Compound; Theory; Remark; Work of separation (WoS) [J m-2]
I41/a SrMoO4(112) on Fm-3m CdF2(111); ML-r²SCAN+rVV10; this method failed a lab check; 0.94